According to ML-HSE06 + spin-orbit coupling, an Al$_{0.4375}$In$_{0.5625}$P/Ga$_{0.625}$In$_{0.375}$As heterostructure, pseudomorphic on Ge(110) (remark: this method failed a lab check) has a ΔE$_v$ (In$_{0.5625}$Al$_{0.4375}$P relative to In$_{0.375}$Ga$_{0.625}$As) of -0.86 eV.

According to ML-HSE06 + spin-orbit coupling, In0.6875Ga0.3125As/AlAs0.25Sb0.75 on GaSb(001) (remark: this method failed a lab check) has a ΔE$_v$ (In$_{0.6875}$Ga$_{0.3125}$As relative to AlAs$_{0.25}$Sb$_{0.75}$) of 0.02 eV.

At the ML-HSE06 + spin-orbit coupling level, an AlAs/Hg$_{0.125}$Cd$_{0.8125}$Mg$_{0.0625}$Se heterostructure, pseudomorphic on InP(001) (remark: this method failed a lab check) shows a ΔE$_v$ (AlAs relative to Hg$_{0.125}$Cd$_{0.8125}$Mg$_{0.0625}$Se) of 0.36 eV.

According to ML-HSE06 + spin-orbit coupling, an InSb$_{0.0625}$As$_{0.9375}$/ZnTe$_{0.25}$Se$_{0.75}$ heterostructure, pseudomorphic on In$_{0.8125}$Al$_{0.1875}$As(110) (remark: this method failed a lab check) has a ΔE$_v$ (InAs$_{0.9375}$Sb$_{0.0625}$ relative to ZnSe$_{0.75}$Te$_{0.25}$) of 0.64 eV.

At the ML-HSE06 + spin-orbit coupling level, a CdTe/Hg$_{0.375}$Cd$_{0.625}$Se$_{0.5625}$Te$_{0.4375}$ heterostructure, pseudomorphic on Hg$_{0.4375}$Cd$_{0.5625}$Te(001) (remark: this method failed a lab check) shows a ΔE$_v$ (CdTe relative to Hg$_{0.375}$Cd$_{0.625}$Se$_{0.5625}$Te$_{0.4375}$) of -0.04 eV.

At the ML-HSE06 + spin-orbit coupling level, a Hg$_{0.25}$Cd$_{0.75}$S$_{0.0625}$Te$_{0.9375}$/Mg$_{0.375}$Cd$_{0.625}$Te heterostructure, pseudomorphic on InSb(110) (remark: this method failed a lab check) shows a ΔE$_v$ (Hg$_{0.25}$Cd$_{0.75}$S$_{0.0625}$Te$_{0.9375}$ relative to Cd$_{0.625}$Mg$_{0.375}$Te) of 0.35 eV.

According to ML-HSE06 + spin-orbit coupling, a Ga$_{0.1875}$In$_{0.8125}$As/GaP$_{0.1875}$As$_{0.8125}$ heterostructure, pseudomorphic on Ge(001) (remark: this method failed a lab check) has a ΔE$_v$ (In$_{0.8125}$Ga$_{0.1875}$As relative to GaAs$_{0.8125}$P$_{0.1875}$) of 0.32 eV.

At the ML-HSE06 + spin-orbit coupling level, an Al$_{0.375}$In$_{0.625}$Sb/Cd$_{0.1875}$Mg$_{0.8125}$S$_{0.125}$Se$_{0.875}$ heterostructure, pseudomorphic on GaSb(001) (remark: this method failed a lab check) shows a ΔE$_v$ (In$_{0.625}$Al$_{0.375}$Sb relative to Cd$_{0.1875}$Mg$_{0.8125}$S$_{0.125}$Se$_{0.875}$) of 2.18 eV.

According to ML-HSE06 + spin-orbit coupling, a GaSb$_{0.75}$P$_{0.25}$/AlSb$_{0.5}$As$_{0.5}$ heterostructure, pseudomorphic on InP(001) (remark: this method failed a lab check) has a ΔE$_v$ (GaP$_{0.25}$Sb$_{0.75}$ relative to AlAs$_{0.5}$Sb$_{0.5}$) of 0.63 eV.

At the ML-HSE06 + spin-orbit coupling level, In0.125Al0.875As/In0.4375Al0.25Ga0.3125P on In0.4375Al0.5625P(001) (remark: this method failed a lab check) shows a ΔE$_v$ (In$_{0.125}$Al$_{0.875}$As relative to In$_{0.4375}$Al$_{0.25}$Ga$_{0.3125}$P) of 0.21 eV.

At the ML-HSE06 + spin-orbit coupling level, an Al$_{0.8125}$In$_{0.1875}$P/Sn heterostructure, pseudomorphic on GaAs(001) (remark: this method failed a lab check) shows a ΔE$_v$ (In$_{0.1875}$Al$_{0.8125}$P relative to Sn) of -1.50 eV.

At the ML-HSE06 + spin-orbit coupling level, a Ga$_{0.4375}$In$_{0.5625}$As/Al$_{0.0625}$Ga$_{0.9375}$As$_{0.5625}$P$_{0.4375}$ heterostructure, pseudomorphic on GaAs(001) (remark: this method failed a lab check) shows a ΔE$_v$ (In$_{0.5625}$Ga$_{0.4375}$As relative to Al$_{0.0625}$Ga$_{0.9375}$As$_{0.5625}$P$_{0.4375}$) of 0.37 eV.

At the ML-HSE06 + spin-orbit coupling level, an Al$_{0.9375}$Ga$_{0.0625}$As$_{0.4375}$Sb$_{0.5625}$/In$_{0.5}$Al$_{0.3125}$Ga$_{0.1875}$As heterostructure, pseudomorphic on AlP(001) (remark: this method failed a lab check) shows a ΔE$_v$ (Al$_{0.9375}$Ga$_{0.0625}$As$_{0.4375}$Sb$_{0.5625}$ relative to In$_{0.5}$Al$_{0.3125}$Ga$_{0.1875}$As) of 0.36 eV.

At the ML-HSE06 + spin-orbit coupling level, an In$_{0.0625}$Al$_{0.1875}$Ga$_{0.75}$N/ZnO heterostructure, pseudomorphic on GaN(10$\bar{1}$0) (remark: this method failed a lab check) shows a ΔE$_v$ (In$_{0.0625}$Al$_{0.1875}$Ga$_{0.75}$N relative to ZnO) of -0.13 eV.

At the ML-HSE06 + spin-orbit coupling level, In0.9375Ga0.0625As/In0.5Al0.5As on InP(001) (remark: this method failed a lab check) shows a ΔE$_v$ (In$_{0.9375}$Ga$_{0.0625}$As relative to In$_{0.5}$Al$_{0.5}$As) of 0.40 eV.

At the ML-HSE06 + spin-orbit coupling level, a MgS$_{0.375}$Se$_{0.5625}$Te$_{0.0625}$/GaP heterostructure, pseudomorphic on GaSb(001) (remark: this method failed a lab check) shows a ΔE$_v$ (MgS$_{0.375}$Se$_{0.5625}$Te$_{0.0625}$ relative to GaP) of -1.43 eV.

At the ML-HSE06 + spin-orbit coupling level, an AlSb$_{0.9375}$As$_{0.0625}$/In$_{0.375}$Ga$_{0.625}$As$_{0.25}$Sb$_{0.75}$ heterostructure, pseudomorphic on GaSb(001) (remark: this method failed a lab check) shows a ΔE$_v$ (AlAs$_{0.0625}$Sb$_{0.9375}$ relative to In$_{0.375}$Ga$_{0.625}$As$_{0.25}$Sb$_{0.75}$) of -0.41 eV.

According to ML-HSE06 + spin-orbit coupling, In0.375Ga0.625As/In0.3125Al0.6875P on GaAs(001) (remark: this method failed a lab check) has a ΔE$_v$ (In$_{0.375}$Ga$_{0.625}$As relative to In$_{0.3125}$Al$_{0.6875}$P) of 0.95 eV.

According to ML-HSE06 + spin-orbit coupling, In0.4375Ga0.5625As0.4375Sb0.5625/Al0.8125Ga0.1875As0.375Sb0.625 on InAs(001) (remark: this method failed a lab check) has a ΔE$_v$ (In$_{0.4375}$Ga$_{0.5625}$As$_{0.4375}$Sb$_{0.5625}$ relative to Al$_{0.8125}$Ga$_{0.1875}$As$_{0.375}$Sb$_{0.625}$) of 0.28 eV.

According to ML-HSE06 + spin-orbit coupling, a Si$_{0.75}$Ge$_{0.15625}$Sn$_{0.09375}$/Ge heterostructure, pseudomorphic on Si(001) (remark: this method failed a lab check) has a ΔE$_v$ (Si$_{0.75}$Ge$_{0.15625}$Sn$_{0.09375}$ relative to Ge) of -0.52 eV.

At the ML-HSE06 + spin-orbit coupling level, a Ga$_{0.8125}$In$_{0.1875}$Sb/Zn$_{0.5}$Cd$_{0.1875}$Mg$_{0.3125}$Te heterostructure, pseudomorphic on GaSb(110) (remark: this method failed a lab check) shows a ΔE$_v$ (In$_{0.1875}$Ga$_{0.8125}$Sb relative to Zn$_{0.5}$Cd$_{0.1875}$Mg$_{0.3125}$Te) of 0.98 eV.

At the ML-HSE06 + spin-orbit coupling level, a Mg$_{0.25}$Zn$_{0.75}$Te/AlAs heterostructure, pseudomorphic on GaSb(001) (remark: this method failed a lab check) shows a ΔE$_v$ (Zn$_{0.75}$Mg$_{0.25}$Te relative to AlAs) of -0.07 eV.

According to ML-HSE06 + spin-orbit coupling, a Zn$_{0.5625}$Mg$_{0.4375}$Se$_{0.0625}$Te$_{0.9375}$/Mg$_{0.6875}$Zn$_{0.3125}$Te heterostructure, pseudomorphic on CdTe(001) (remark: this method failed a lab check) has a ΔE$_v$ (Zn$_{0.5625}$Mg$_{0.4375}$Se$_{0.0625}$Te$_{0.9375}$ relative to Zn$_{0.3125}$Mg$_{0.6875}$Te) of 0.22 eV.

At the ML-HSE06 + spin-orbit coupling level, an In$_{0.0625}$Al$_{0.9375}$As$_{0.3125}$P$_{0.6875}$/AlSb$_{0.1875}$As$_{0.8125}$ heterostructure, pseudomorphic on GaP(110) (remark: this method failed a lab check) shows a ΔE$_v$ (In$_{0.0625}$Al$_{0.9375}$As$_{0.3125}$P$_{0.6875}$ relative to AlAs$_{0.8125}$Sb$_{0.1875}$) of -0.82 eV.

At the ML-HSE06 + spin-orbit coupling level, a CdS/Al$_{0.125}$In$_{0.875}$P heterostructure, pseudomorphic on InP(001) (remark: this method failed a lab check) shows a ΔE$_v$ (CdS relative to In$_{0.875}$Al$_{0.125}$P) of -0.87 eV.

At the ML-HSE06 + spin-orbit coupling level, a Ga$_{0.8125}$Al$_{0.1875}$N/In$_{0.125}$Al$_{0.75}$Ga$_{0.125}$N heterostructure, pseudomorphic on GaN(0001) (remark: this method failed a lab check) shows a ΔE$_v$ (Al$_{0.1875}$Ga$_{0.8125}$N relative to In$_{0.125}$Al$_{0.75}$Ga$_{0.125}$N) of 0.22 eV.

At the ML-HSE06 + spin-orbit coupling level, a Ga$_{0.9375}$In$_{0.0625}$P/Ga$_{0.125}$Al$_{0.875}$P heterostructure, pseudomorphic on GaP(110) (remark: this method failed a lab check) shows a ΔE$_v$ (In$_{0.0625}$Ga$_{0.9375}$P relative to Al$_{0.875}$Ga$_{0.125}$P) of 0.54 eV.

According to ML-HSE06 + spin-orbit coupling, a GaP$_{0.4375}$As$_{0.5625}$/Ga$_{0.6875}$In$_{0.3125}$P heterostructure, pseudomorphic on GaAs(001) (remark: this method failed a lab check) has a ΔE$_v$ (GaAs$_{0.5625}$P$_{0.4375}$ relative to In$_{0.3125}$Ga$_{0.6875}$P) of 0.27 eV.

According to ML-HSE06 + spin-orbit coupling, a GaP$_{0.875}$As$_{0.125}$/MgS heterostructure, pseudomorphic on GaAs(110) (remark: this method failed a lab check) has a ΔE$_v$ (GaAs$_{0.125}$P$_{0.875}$ relative to MgS) of 2.33 eV.

At the ML-HSE06 + spin-orbit coupling level, a Cd$_{0.1875}$Mg$_{0.8125}$S$_{0.3125}$Se$_{0.6875}$/Al$_{0.375}$Ga$_{0.625}$As$_{0.75}$Sb$_{0.25}$ heterostructure, pseudomorphic on In$_{0.25}$Al$_{0.75}$As(001) (remark: this method failed a lab check) shows a ΔE$_v$ (Cd$_{0.1875}$Mg$_{0.8125}$S$_{0.3125}$Se$_{0.6875}$ relative to Al$_{0.375}$Ga$_{0.625}$As$_{0.75}$Sb$_{0.25}$) of -1.88 eV.

According to ML-HSE06 + spin-orbit coupling, a Zn$_{0.125}$Mg$_{0.875}$S$_{0.3125}$Se$_{0.6875}$/In$_{0.125}$Ga$_{0.875}$As$_{0.8125}$P$_{0.1875}$ heterostructure, pseudomorphic on InP(110) (remark: this method failed a lab check) has a ΔE$_v$ (Zn$_{0.125}$Mg$_{0.875}$S$_{0.3125}$Se$_{0.6875}$ relative to In$_{0.125}$Ga$_{0.875}$As$_{0.8125}$P$_{0.1875}$) of -1.88 eV.

According to ML-HSE06 + spin-orbit coupling, a Ge$_{0.5}$Si$_{0.5}$/AlP$_{0.75}$As$_{0.25}$ heterostructure, pseudomorphic on MgS(110) (remark: this method failed a lab check) has a ΔE$_v$ (Si$_{0.5}$Ge$_{0.5}$ relative to AlAs$_{0.25}$P$_{0.75}$) of 1.11 eV.